Within ML-r²SCAN+rVV10, Sr(BF4)F (Pmn21) is found to have a predicted Eg of 7.71 eV. Within ML-r²SCAN+rVV10, a film of Ba3SnO(110) on RbLaSe2(10-14) (remark: this method failed a lab check) is found to have an interface separation energy of 0.45 J m-2. Ba2P7Cl (P21/m, monoclinic) was studied in ML-r²SCAN+rVV10 (remark: without LO-TO splitting), where its highest-frequency Γ mode without LO–TO splitting equals 472 1/cm. a-Ti-Cu-Al (41 at.% Cu and 15 at.% Al, balance Ti) was studied in ML-r²SCAN (remark: a learned potential made the glass), where its density equals 5.80 g/cm^3. a film of Bi4Se3(0001) on hexagonal Si3N4(0001) was studied in ML-r²SCAN+rVV10 (remark: this method failed a lab check), where its interface separation energy equals 0.97 J m-2. Hf on H-terminated diamond(001) was studied in ML-r²SCAN with HSE06 band edges (remark: this method failed a lab check), where its electron injection barrier equals 4.57 eV. the Ca2In5 (0001) surface (P63/mmc, hexagonal) was studied in ML-RPBE, where its ΔE_O (RPBE) equals -0.89 eV. Within ML-r²SCAN, La6Cu2Si7 (C2/m, monoclinic) is found to have a predicted Eg of 0.00 eV.